All values below are estimates from a machine-learned model of what the named method would give, not calculations or measurements. Some random noise has been added.

The short answer is that the ML-r2SCAN work of separation (relaxed separated slabs minus the joined interface, per unit area, with the impurity on its preferred side) for the TiN(001)/ThO2(111) (fluorite structure) interface with a sheet density of 5.3e14 S atoms per cm² (remark: not checked against measurements) is about 0.16 J/m².
[ML-r2SCAN] The best-site segregation energy (interface minus semiconductor interior) for an interface between Bi and Ge(111) containing O at an interstitial site (remark: an idealized interface) is -0.3 eV.
Method: ML-r2SCAN+rVV10; property: relaxed separation energy per unit area; structure: the In(101)/Ti5Si3(10-10) (Mn5Si3 structure) boundary decorated with 1.2e15 B atoms per square centimetre (remark: this method has passed no lab check, and failed one on pairs that react); value: about 1.3 J/m².
[ML-r2SCAN] The work of separation (relaxed, with the impurity staying on whichever surface gives the lower energy) for CuAu(101)/cuprite-type Cu2O(111) with O impurities at 2.2e14 cm⁻² between film and substrate (remark: not checked against measurements) is 1.0 J/m2.
ML-r2SCAN | In(101) bonded to polar orthorhombic hafnia-type ZrO2(210) with an amount of S equivalent to 1/4 ML in between (remark: not checked against measurements) | work of adhesion (energy per area to part the interface into relaxed surfaces, leaving the impurity where the energy is lower) | about 0.72 J/m²
ML-HSE06 neutral complex binding energy for the nearest-neighbour configuration of one Sb atom in place of a host N atom and the C-on-N substitution in BN (P63/mmc): 1.00 eV.
If ML-HSE06 is used for the dopant-decorated vacancy N4V in Si with Ta at an interstitial site attached, the resulting capture energy (drop in energy on adding one neutral interstitial to the neutral cluster) is 0.73 eV.
For the B interstitial in the interfacial region of Mo3Ge (A15)/Ge(110) (remark: an idealized interface), the minimum segregation energy (interface minus semiconductor interior, at the most favourable site) expected from ML-r2SCAN is about -2.8 eV.
We consider the nearest-neighbour configuration of Hf substituting for Si and W substituting for Si in SiGe, ordered as zinc blende (the real alloy is random), for which the ML-HSE06 binding energy (energy released when two neutral defects form a neutral pair) is about 0.6 eV.
With the ML-r2SCAN functional, the bulk-to-interface segregation energy for the Li interstitial at the buried interface of amorphous Al0.9Mg0.1O1.45-covered SiGe(001) (remark: an idealized interface; a learned potential made the glass) works out to about -2.47 eV.
Checked the ML-HSE06 pairwise binding energy for substitutional Si on the O site paired with an extra O atom between lattice sites at nearest-neighbour distance in GeO2 (P3121) (remark: all defects neutral) and got 4.57 eV.
